ML-r2SCAN+rVV10 predicts that Fm-3m Ag(111) on Pnma CaTiO3(001) (remark: this method failed a lab check) has a work of separation of 0.72 J/m².

ML-r2SCAN+rVV10 with HSE06 band edges gives Sn (100)/RuSb2 (110) (remark: this method failed a lab check) an electron barrier of -0.07 eV.

ML-DFT-r2SCAN predicts that a neutral Mg vacancy in YMg3Si4 (space group Amm2) (Mg-rich) has a formation energy of 0.90 eV.

ML-DFT-r2SCAN predicts that a-(HfO₂)₀.₆₀₂(SiO₂)₀.₃₂₃(Ta₂O₅)₀.₀₇₅ (remark: a learned potential made the glass) has a static dielectric constant of 12.5.

ML-r2SCAN and HSE06 gives AgCuF6 (space group P-1) a static dielectric constant of 7.2.

an ML model of a dielectric-dependent hybrid + SOC gives a Sr0.5Pb0.5Zr0.5Sn0.5O3/NaNbO3 heterostructure on a (001) Ba0.5Pb0.5Hf0.75Sn0.25O3 substrate (remark: this method failed a lab check) a hole barrier from the first layer into the second of 0.26 eV.

ML-DFT-r2SCAN predicts that monoclinic RbCd4As3 (space group No. 12) has a formation energy of -0.35 eV per atom.

ML-r2SCAN with HSE06 band edges predicts that the Pt3Pb/AlP (001) interface (remark: this method failed a lab check) has an electron barrier of 0.81 eV.

ML-revTPSS gives cubic AuGe2 (space group No. 225) a formation energy of 0.14 eV per atom.

ML-r2SCAN+rVV10 predicts that tetragonal Nb3In6Sn9Se2 (space group No. 83) has an estimated band gap of 0.00 eV.

ML-DFT-r2SCAN gives hexagonal B11C12N9 (space group No. 187) a bulk modulus of 123 GPa.

ML-r2SCAN+rVV10 with HSE06 band edges gives single-layer α-In2Se3 (tetrahedral In down) contacted by Pb (111) (remark: this method failed a lab check) an electron barrier of 0.12 eV.

ML-DFT-PBEsol predicts that NiBBi (space group P21/m) has an estimated band gap of 0.00 eV.

ML-DFT-r2SCAN predicts that orthorhombic Ca3Ga2Ge2 (space group No. 71) has a phonon-limited resistivity at 300 K of 55 μΩ cm.

ML-DFT-r2SCAN gives hexagonal RaNb4O11(0001) (space group No. 182) (from the bulk band edges) an ionization energy of 6.89 eV.

ML-HSE06 + SOC gives MgS0.9375Se0.0625/GaAs on InP(001) (remark: this method failed a lab check) an electron barrier from the first layer into the second of -0.88 eV.

ML-DFT-r2SCAN predicts that the (0001) surface of Ti3Mn3GaGe2 (space group P-62m) has a surface energy of 1.90 J/m².

ML-r2SCAN+rVV10 predicts that single-layer α-In2Se3 (octahedral In down) contacted by Ru (11-20) has a unrelaxed work of separation of 4.66 J/m².

ML-r2SCAN+rVV10 with HSE06 band edges predicts that Ir (111) bonded to Ta2O5 (111) has an electron barrier of 1.57 eV.

ML-r2SCAN+rVV10 predicts that FrTl5Cl6 (space group C2/m) has an electron effective mass of 0.51 electron masses.

ML-DFT-HSE06 predicts that cubic Rb2KYH6 (space group No. 225) has a formation energy of -0.29 eV per atom.

ML-DFT-HSE06 predicts that the (001) surface of Nd2S3 (space group Pnma) (from the bulk band edges) (remark: 4f levels left out) has an ionization energy of 5.20 eV.

ML-DFT-r2SCAN predicts that tetragonal Sr4In3 (space group No. 139) has a formation energy of -0.45 eV per atom.

ML-DFT-r2SCAN predicts that hexagonal Ti5As3N(10-10) (space group No. 193) has a work function of 4.39 eV.